ML estimates for real and hypothetical materials

- Co5Ge(2 2 1) surface [Cmme]: ML-RPBE ΔE_CH3* (RPBE) 0.71 eV
- ordered Hf0.2Zr0.8C(1 0 0) surface [I4/mmm]: ML-r²SCAN γ_surf 1.75 J m⁻²
- KNa2TlH4O4 [I4/mcm]: ML-HSE06 predicted bandgap energy 3.85 eV
- Li2BaSi2O6 [P2_1]: ML-r²SCAN (remark: without LO-TO splitting) highest-frequency Γ mode without LO–TO splitting 1048 cm-1